All values below are estimates from a machine-learned model of what the named method would give, not calculations or measurements. Some random noise has been added.

The ML-predicted hybrid DFT (HSE06) prediction for the pairing energy for neutral defects (> 0 is attractive) of a Ru-for-Ge substitution paired with a Ba-for-Ge substitution in zinc-blende SiGe (F4̄3m, atomically ordered alloy) is 0.9 eV.
The binding energy (positive if they attract) (between neutral defects) that ML-predicted hybrid DFT (HSE06) assigns to the hafnium-gold pair (HfAl–AuLa) in rhombohedral AlLaO3 is 4.23 eV.
In the case of Te on a host lattice site placed at the Ta5Si3-on-SiGe(001) interface (remark: an idealized interface), the best-site segregation energy (interface minus semiconductor interior) from ML-predicted DFT (r2SCAN) is -2.05 eV.
When the Se2NV cluster in Ge is treated with ML-predicted hybrid DFT (HSE06), the total neutral-cluster binding energy is 6.1 eV.
If you need the association energy (energy released on pairing) for neutral defects for the Ni-Au pair (Ni_Ge–Au_i) in α-germanium, ML-predicted hybrid DFT (HSE06) gives 1.3 eV.
Entry for the Mnᵢ–Wᵢ complex in zinc blende SiGe (ordered alloy): ML-predicted hybrid DFT (HSE06) complex binding energy (neutral pair from neutral constituents, positive means attraction) = 0.7 eV.
The ML-predicted hybrid DFT (HSE06) E_bind for neutral pair from neutral constituents (energy cost of separating the pair) for interstitial Hf next to interstitial vanadium in diamond cubic Si (Fd-3m) is 1.4 eV.
For the relaxed adhesion energy (work per area to split the interface, minimized over which surface keeps the impurity) for the Hf(0001)/Ta2C(01-11) (anti-CdI2 structure) boundary decorated with F at 4.8 atoms per nm² (remark: this method has passed no lab check, and failed one on pairs that react), the ML-predicted r2SCAN+rVV10 value is 2.3 J m-2.
In the case of Li substituting for Ga adjacent to a Ga vacancy in 3C-GaP, the pair binding energy (positive if bound) for neutral pair from neutral constituents from ML-predicted hybrid DFT (HSE06) is about 0.8 eV.
The value we adopt for the ML-predicted hybrid DFT (HSE06) binding energy (positive if they attract) (between neutral defects) of Br on N's site next to interstitial Hf in beta-Si3N4 (P63/m) is -0.52 eV.
Applied to NiAl(110) on TiB(210) (FeB structure) with N at an areal density of 5.1 nm^-2 trapped beneath the film (remark: this method has passed no lab check, and failed one on pairs that react), ML-predicted r2SCAN+rVV10 gives the work of adhesion (energy per area to part the interface into relaxed surfaces, leaving the impurity where the energy is lower) as about 1.9 J m-2.
ML-predicted r2SCAN+rVV10 relaxed separation work (lower of the values for leaving the impurity on the film or on the substrate) for Sn(100) on VN(001) (rock salt structure) with 6.6 atoms of C per square nanometre between them (remark: this method has passed no lab check, and failed one on pairs that react): about 1.04 J m-2.
In this work, the binding energy (positive if they attract) (between neutral defects) for substitutional Sb on the Ge site adjacent to a Pd interstitial defect in zincblende SiGe (alloy with ordered site occupancy) at the ML-predicted hybrid DFT (HSE06) level is 0.58 eV.
Using ML-predicted hybrid DFT (HSE06), we find that the E_bind (positive means attraction) for neutral defects for the Fe_i-S_i complex in c-BN is 4.60 eV.
Density functional theory with ML-predicted DFT (r2SCAN) puts the interfacial dopant segregation energy for Bi substituting for Si sitting between the Sr film and the SiGe(001) surface (remark: an idealized interface) at about -1.6 eV.
The short answer is that the ML-predicted hybrid DFT (HSE06) binding energy of the complex for neutral defects (positive = bound) for a nearest-neighbor Pt<sub>Si</sub>–Ta<sub>i</sub> pair in sinoite (Si<sub>2</sub>N<sub>2</sub>O) is 8.65 eV.
In the ML-predicted hybrid DFT (HSE06) description of the (B_i + Cl_Si) complex in silicon, the binding energy (neutral pair from neutral constituents, energy cost of separating the pair) is 4.2 eV.
The dopant segregation energy for Ga on the Ge sublattice at the interface of ScRu (relaxed from COD 1523180) on Ge(001) (remark: an idealized interface), according to ML-predicted DFT (r2SCAN), is -0.4 eV.
